Estimated by a model fitted to DFT

Be at a site normally held by In as a nearest neighbour of the Se-on-O substitution in bixbyite In2O3 [Ia-3] was studied in ML-predicted HSE06 (remark: shallow levels aren't counted), where its ε(+3/+1) above the valence band maximum equals 1.42 eV.
Within surrogate HSE06, the Se_N-V_Ga pair in wurtzite GaN (remark: shallow levels aren't counted) is found to have a -1/-2 level relative to the VBM of 1.99 eV.
The nearest-neighbour pair of Ta occupying one Al site and a single I atom replacing O in θ-Al2O3 was studied in estimated HSE06 (remark: shallow levels aren't counted), where its ε(+1/-1) above the valence band maximum equals 5.69 eV.
Within ML-HSE06, a Be atom at an interstitial site next to an extra, interstitial H atom in 4H-SiC [P63mc] (remark: shallow levels aren't counted) is found to have a ε(+1/-1) above the valence band maximum of 2.85 eV.
A N_i interstitial beside substitutional P on the Hf sublattice in monoclinic HfO2 [P21/c] was studied in ML-predicted HSE06 (remark: shallow levels aren't counted), where its 0/-2 level, VBM-referenced equals 3.35 eV.
Within estimated HSE06, a nearest-neighbor pair of interstitial H and interstitial Fe in diamond (C) (remark: shallow levels aren't counted) is found to have a (+1/0) level measured from the valence band maximum of 2.99 eV.
S on Ge's site next to interstitial O in alpha-Ge was studied in surrogate HSE06 (remark: shallow levels aren't counted), where its E(+1/0) − E_VBM equals 0.3 eV.
Within surrogate HSE06, In at a Zr site paired with N in place of one O atom in Hf0.5Zr0.5O2 in hafnia's polar orthorhombic form, with Hf and Zr in alternate (001) planes (remark: shallow levels aren't counted) is found to have a ε(+2/+1) − E_V of 1.95 eV.
Within ML-estimated HSE06, nitrogen in place of one oxygen atom paired with oxygen at a zirconium site in monoclinic ZrO2 [P21/c] (remark: shallow levels aren't counted) is found to have a transition level above valence band (+1/-1) of 2.41 eV.
An extra, interstitial nitrogen atom next to a Si_i interstitial in silicon was studied in surrogate HSE06 (remark: shallow levels aren't counted), where its transition level for +1/-1 relative to the VBM equals 1.09 eV.